# Values estimated by a neural network for known or invented materials (not first-principles results)

Calculations on BaF2(111) (fluorite type) with a W(110) overlayer with ML-r²SCAN+rVV10 (remark: this method failed a lab check) yield a work of separation of 0.69 J/m². Calculations on TiO2-terminated BaTiO3(001) (cubic perovskite type) with a Pb(111) overlayer with ML-r²SCAN+rVV10 (remark: this method failed a lab check) yield a work of separation of 0.63 J/m².